Machine-learning estimates, not calculations

| Compound | Functional | Ideal work of separation (W<sub>sep</sub>) [J/m2] |
|---|---|---|
| cobalt monogermanide (110)/iron platinum (101) interface | ML-r2SCAN+rVV10 | 3.25 |